Estimates, from a fitted model

For each compound: ML-estimated energy gap [eV]; ML-estimated bulk modulus B [GPa]; ML-estimated total thermal conductivity [W/(m K)]; ML-estimated Debye temperature [K]
Sr0.96Ca0.04TiO3 | 3.23 170 7.8 519
RbZn0.4Cu1.6V2HO8 | 1.98 59 1.70 360
DyBi2PO6 | 3.08 90 1.37 285
CdSe0.14S0.86 | 2.23 60 5.00 210
Mg2NaAlSe4 | 3.71 41 1.52 246
Sr8Al2PdO14 | 2.24 120 1.90 425
Rb2Sr(SnS3)2 | 2.64 22 0.75 190
Y2Al2CdO7 | 5.09 180 3.13 564
O0.98N0.02 | 3.42 7.3 2.09 203
Li0.22K0.78AsS2 | 2.22 17 1.07 201
Lu2SnS3O2 (#62) | 2.30 80 1.83 277
Ga1.65Cu0.15Se2.85 | 1.90 42 2.26 236
Zr3Zn3NaF20 | 7.98 36 1.81 335
Pr4Se3Cl6 | 3.03 55 1.03 239
Gd4Se3O4 | 1.81 90 2.99 271
Gd2Cd3As4 | 0.64 59 2.00 225